Properties predicted by machine learning

formula  theory  remark  hole barrier from the first layer into the second [eV]
junction between SiGe (Ge content 6.25%) and SiGe (Ge content 96.875%), coherently strained to (001)-oriented GaAs  ML-HSE06+SOC  this method failed a lab check  -0.54
junction between AlAsP (P content 12.5%) and aluminum arsenide, coherently strained to (110)-oriented GaAs  ML-HSE06+SOC  this method failed a lab check  -0.05
junction between InGaAs (In content 31.25%) and GaPSb (Sb content 6.25%), coherently strained to (001)-oriented GaAs  ML-HSE06+SOC  this method failed a lab check  0.27
junction between In0.1875Al0.125Ga0.6875As and InAlP (In content 12.5%), coherently strained to (110)-oriented AlAs0.875Sb0.125  ML-HSE06+SOC  this method failed a lab check  0.74
junction between germanium and indium phosphide, coherently strained to (001)-oriented ZnSe  ML-HSE06+SOC  this method failed a lab check  0.83
junction between MgZnO (Mg content 37.5%) and In0.3125Al0.4375Ga0.25N, coherently strained to (0001)-oriented ZnO  ML-HSE06+SOC  this method failed a lab check  -0.32
junction between CdMgTe (Cd content 62.5%) and CdS0.125Se0.25Te0.625, coherently strained to (001)-oriented CdTe  ML-HSE06+SOC  this method failed a lab check  -0.12
junction between Hg0.25Cd0.6875Mg0.0625Te and indium antimonide, coherently strained to (001)-oriented InSb  ML-HSE06+SOC  this method failed a lab check  -0.51
junction between silicon and GaAsSb (Sb content 18.75%), coherently strained to (001)-oriented GaAs  ML-HSE06+SOC  this method failed a lab check  -0.38
junction between InAlAs (In content 50%) and aluminum arsenide, coherently strained to (110)-oriented ZnTe  ML-HSE06+SOC  this method failed a lab check  0.11
junction between gallium antimonide and In0.25Al0.1875Ga0.5625As, coherently strained to (001)-oriented GaSb  ML-HSE06+SOC  this method failed a lab check  0.40
junction between SiGe (Ge content 25%) and GaAs0.125P0.5Sb0.375, coherently strained to (001)-oriented AlP0.75Sb0.25  ML-HSE06+SOC  this method failed a lab check  -0.30
junction between gallium arsenide and InAlP (In content 25%), coherently strained to (001)-oriented InP  ML-HSE06+SOC  this method failed a lab check  0.73
junction between InGaP (In content 6.25%) and AlGaP (Al content 93.75%), coherently strained to (001)-oriented GaAs  ML-HSE06+SOC  this method failed a lab check  0.55
junction between InGaAs (In content 93.75%) and Al0.5Ga0.5As0.375P0.625, coherently strained to (001)-oriented GaAs  ML-HSE06+SOC  this method failed a lab check  0.77
Cd0.375Mg0.625Te/Hg0.4375Cd0.5625Te on CdTe(001)  ML-HSE06+SOC  this method failed a lab check  -0.61
Zn0.6875Cd0.3125Se/Zn0.875Mg0.125S0.3125Se0.6875 on Zn0.8125Cd0.1875Se0.5625Te0.4375(001)  ML-HSE06+SOC  this method failed a lab check  0.10
junction between Hg0.4375Cd0.1875Mg0.375Te and CdSeTe (Te content 43.75%), coherently strained to (001)-oriented CdTe  ML-HSE06+SOC  this method failed a lab check  0.17
junction between Al0.875Ga0.125As0.9375P0.0625 and In0.125Al0.8125Ga0.0625As, coherently strained to (110)-oriented GaAs  ML-HSE06+SOC  this method failed a lab check  -0.14
junction between SiGe (Ge content 31.25%) and SiSn (Sn content 6.25%), coherently strained to (001)-oriented Ge  ML-HSE06+SOC  this method failed a lab check  0.08
junction between Si0.84375Ge0.0625Sn0.09375 and SiGe (Ge content 56.25%), coherently strained to (001)-oriented Si0.25Ge0.75  ML-HSE06+SOC  this method failed a lab check  -0.15
junction between HgCdSe (Hg content 31.25%) and Cd0.875Mg0.125Se0.1875Te0.8125, coherently strained to (001)-oriented InSb  ML-HSE06+SOC  this method failed a lab check  -0.09
junction between HgCdTe (Hg content 31.25%) and Zn0.5Cd0.3125Mg0.1875Te, coherently strained to (001)-oriented ZnTe  ML-HSE06+SOC  this method failed a lab check  0.41
In0.4375Al0.5Ga0.0625P/Al0.625Ga0.375As0.6875P0.3125 on InP(001)  ML-HSE06+SOC  this method failed a lab check  -0.30